Crystal & Space group & System & Theory & Remark & Result \\
\hline
VZrScB6 & P-6m2, No. 187 & - & ML-r2SCAN & - & estimated energy band gap 0.00 eV \\
amorphous Si44Y41N15 oxynitride with 20% N & - & - & ML-r2SCAN+rVV10 & a learned potential made the glass & density (d) 4.10 g/cc \\
VCo2O5 & C2/c, No. 15 & - & ML-r2SCAN+U & - & bulk modulus K 152 GPa \\
Sc3VC4 & Cmmm & (201) surface & ML-RPBE & - & Ead of N using RPBE -1.09 eV \\
SnBa2Te2Se2 & P2_1/m, No. 11 & (001)-oriented surface, from the bulk band edges & ML-HSE06 & - & valence band maximum below the vacuum level 3.96 eV \\
amorphous 86Ta2O5–14B2O3 (mol%) & - & - & ML-r2SCAN & a learned potential made the glass & low-frequency dielectric constant 16.9 \\
amorphous As29Te71 & - & - & ML-r2SCAN+D3 & a learned potential made the glass & estimated bandgap without tail states 0.92 eV \\
Zr50B28Ti12Si10 glass & - & - & ML-r2SCAN & a learned potential made the glass & formation energy per atom -0.36 eV per atom \\
VAgP2Se6 & P2/c, No. 13 & (100)-oriented surface, from the bulk band edges & ML-r2SCAN+rVV10 & - & valence band maximum below the vacuum level 5.44 eV \\
Nb2Te4O13 & P-1 & - & ML-r2SCAN & - & static εr 33.3 \\
a-ZrO2–ZrTi interface & - & - & ML-r2SCAN & a learned potential made the glass & work of adhesion Wad for rigid separation 4.51 J/m^2 \\
amorphous Si43Y37La11Mg9 oxide & - & - & ML-HSE06 & a learned potential made the glass & estimated Eg (with band tails) 5.65 eV \\
amorphous 89ZrO2–11MgO (mol%) & - & - & ML-r2SCAN+rVV10 & a learned potential made the glass & formation energy per atom -3.60 eV per atom \\
α-W (110)/rhombohedral RbLuSe2 (0001) interface & - & - & ML-r2SCAN+rVV10 with HSE06 band edges & this method failed a lab check & n-type Schottky barrier 2.66 eV \\
CdMg3Te4 & P-43m, No. 215 & vacancy on the tellurium sublattice (VTe) & ML-DD-RSH-CAM & further charges may be stable & (0/−1) level relative to the valence band maximum 2.99 eV \\
Ba12BBi5 & C2/m, No. 12 & Ba_i diffusion, path: the easiest & ML-r2SCAN+rVV10 on a learned potential's paths & - & migration barrier Em 0.56 eV \\
amorphous Zr88Ta12 oxide & - & - & ML-r2SCAN+rVV10 & a learned potential made the glass & density (d) 5.90 g/cc \\
a-ZrO2–W3La interface & - & - & ML-r2SCAN & a learned potential made the glass; this method failed a lab check & eWF 3.57 eV \\
Ca2HfSe4 & Pbam & (201) surface & ML-r2SCAN+rVV10 & - & valence band maximum below the vacuum level 5.17 eV \\
NaO2F2 & P-1, No. 2 & vacancy on the fluorine sublattice (VF) & ML-HSE06 & further charges may be stable & (0/−1) level relative to the valence band maximum 2.73 eV \\
interface of Ba0.5Pb0.5Sn0.5Ti0.5O3 with CaSnO3 on SrTiO3(001) & - & - & an ML model of a dielectric-dependent hybrid with spin–orbit coupling & this method failed a lab check & valence band offset Ev(Ba0.5Pb0.5Sn0.5Ti0.5O3) − Ev(CaSnO3) 1.22 eV \\
Mn & P4_132, No. 213 & Sn at infinite dilution & ML-r2SCAN & - & E_sol relative to the pure solute element -0.06 eV \\
amorphous 73.9Nb2O5–26.1TiO2 (mol%) & - & - & ML-r2SCAN+rVV10 & a learned potential made the glass & Young's modulus 71 GPa \\
PtNiBa2O6 & P31m, No. 157 & at 300 K & ML-r2SCAN+U & - & monoisotopic lattice thermal conductivity 6.0 W m-1 K-1 \\
Sc2SeSF2 & C2/m, No. 12 & at 300 K & ML-r2SCAN & - & monoisotopic lattice thermal conductivity 3.9 W m-1 K-1 \\
K6Ac2TlIn3O12 & I-42d & - & ML-r2SCAN+rVV10 & - & bulk modulus K 69 GPa \\
monolayer WS2 on VN(100) & - & - & ML-r2SCAN+rVV10 & - & work of adhesion W_adh for rigid separation 0.57 J/m^2 \\
Al2GaRh3 & P4/mmm, No. 123 & - & ML-r2SCAN & - & bulk modulus K 216 GPa \\
a-GeO1.71N0.19 on a 4H-SiC substrate & - & - & ML-r2SCAN with hybrid band edges & a learned potential made the glass; this method failed a lab check & electron injection barrier -0.15 eV \\
β-Al0.5In0.25Ga1.25O3/β-Al1.5In0.25Ga0.25O3 on β-Al0.25Ga1.75O3(−201) & - & - & an ML model of a dielectric-dependent hybrid with spin–orbit coupling & this method failed a lab check & conduction band offset Ec(β-Al1.5In0.25Ga0.25O3) − Ec(β-Al0.5In0.25Ga1.25O3) 0.74 eV \\
Sc12AlIn12Ni & P4mm & - & ML-r2SCAN & - & unscreened plasma frequency 3.01 eV \\
SrSO4 & Pnma & - & ML-r2SCAN & - & electron effective mass 0.49 m_0 \\